Within ML-r2SCAN, BaCd2Sb2 [P-3m1] is found to have an estimated energy gap of 0.4 eV.
Within ML-r2SCAN, AgBaIrPd2 [P4/mmm] is found to have an estimated energy gap of 0.0 eV.
ordered Cs0.875Na0.125AcSe2 [P-62m] was studied in ML-r2SCAN+rVV10, where its estimated energy gap equals 2.3 eV.
Within ML-r2SCAN+rVV10, KPbSb [P63mc] is found to have an estimated energy gap of 0.4 eV.